Output of a DFT surrogate for known or invented materials.

ML-DFT (r2SCAN) run on BaPtAu4 (space group Pmm2) finished: elastic constant C33 = 168 GPa
ML-DFT (r2SCAN) run on Ag2PdPbF8 (space group P21) finished: elastic constant C33 = 61 GPa
ML-DFT (r2SCAN) run on Mn3Ga3Fe2Cu16Ru3 (space group Pnma) finished: elastic constant C33 = 254 GPa
ML-r2SCAN+U run on CaFeO(PO4) (space group No. 19) finished: elastic constant C33 = 172 GPa
ML-DFT (r2SCAN) run on Y2Au4FeSi3 (space group No. 115) finished: elastic constant C33 = 174 GPa
ML-r2SCAN+rVV10 run on Y10Ge3Bi10Te4As (space group No. 166) finished: elastic constant C33 = 82 GPa
ML-DFT (r2SCAN) run on Li3ZnCuAu3S16 (space group No. 186) finished: elastic constant C33 = 55 GPa
ML-DFT (r2SCAN) run on Sc6InSb (space group No. 125) finished: elastic constant C33 = 109 GPa
ML-DFT (r2SCAN) run on Mg4RePd3 (space group No. 123) finished: elastic constant C33 = 125 GPa
ML-DFT (r2SCAN) run on CrPd2Mg2 (space group I4/mmm) finished: elastic constant C33 = 122 GPa
ML-DFT (r2SCAN) run on MoFeAl (space group No. 107) finished: elastic constant C33 = 244 GPa
ML-r2SCAN+U run on MgMn3PbO8 (space group Cm) finished: elastic constant C33 = 200 GPa
ML-r2SCAN+rVV10 run on Y5In4Si (space group No. 87) finished: elastic constant C33 = 99 GPa
ML-DFT (r2SCAN) run on Ba2CuPtAl4 (space group No. 38) finished: elastic constant C33 = 80 GPa
ML-DFT (r2SCAN) run on TaSb (space group P-6m2) finished: elastic constant C33 = 253 GPa
ML-DFT (r2SCAN) run on Bi3TiIrPdAl3 (space group No. 174) finished: elastic constant C33 = 127 GPa
ML-r2SCAN+rVV10 run on Ca3Ti7Be3BiSb6 (space group No. 6) finished: elastic constant C33 = 128 GPa
ML-DFT (r2SCAN) run on Ce2Fe2Mg (space group No. 15) finished: elastic constant C33 = 81 GPa
ML-DFT (r2SCAN) run on BaGe5O11 (space group No. 14) finished: elastic constant C33 = 237 GPa
ML-DFT (r2SCAN) run on ScTi2Al (space group No. 119) finished: elastic constant C33 = 142 GPa
ML-DFT (r2SCAN) run on Ti8CrSb2 (space group No. 71) finished: elastic constant C33 = 194 GPa
ML-DFT (r2SCAN) run on YFeP3 (space group Pnma) finished: elastic constant C33 = 247 GPa
ML-r2SCAN+rVV10 run on CdIn4Br6 (space group P4/mnc) finished: elastic constant C33 = 37 GPa
ML-DFT (r2SCAN) run on Pd2C2Se (space group No. 15) finished: elastic constant C33 = 193 GPa
ML-r2SCAN+rVV10 run on EuPO3 (space group No. 14) finished: elastic constant C33 = 132 GPa
ML-DFT (r2SCAN) run on PdAu3 (space group No. 47) finished: elastic constant C33 = 201 GPa
ML-r2SCAN+rVV10 run on K16Ca3MgAs8 (space group No. 147) finished: elastic constant C33 = 36 GPa
ML-r2SCAN+rVV10 run on Co7H12Li2O11S (space group P-1) finished: elastic constant C33 = 101 GPa
ML-DFT (r2SCAN) run on Nb3Ru2 (space group No. 123) finished: elastic constant C33 = 309 GPa
ML-DFT (r2SCAN) run on Sm2Te3 (space group P1) finished: elastic constant C33 = 76 GPa
ML-DFT (r2SCAN) run on In6Ga2Ge4BP2 (space group No. 1) finished: elastic constant C33 = 102 GPa
ML-r2SCAN+rVV10 run on ScAgTeSe (space group Cmm2) finished: elastic constant C33 = 83 GPa